Estimates, from a fitted model

# ML-estimated lattice constant a [Å]
hexagonal Na<sub>0.96</sub>C<sub>0.04</sub>Hg<sub>2</sub>IO<sub>2</sub> (No. 180) is 6.9
K2LiBe2F7 (P-421m) is 7.7
hexagonal Eu<sub>3</sub>Cu<sub>8</sub>In<sub>4</sub> (No. 186) is 6.5
Ag10Hg2La4S13 (I-43m) is 9.8
cubic In<sub>2</sub>FeS<sub>3.7</sub>Se<sub>0.3</sub> (No. 227) is 10.6
trigonal Y<sub>1.92</sub>Dy<sub>0.08</sub>H<sub>2</sub>C (No. 164) is 4.01
hexagonal LaSbPd (No. 194) is 4.58
tetragonal YGe<sub>2</sub>C<sub>2</sub> (No. 139) is 3.78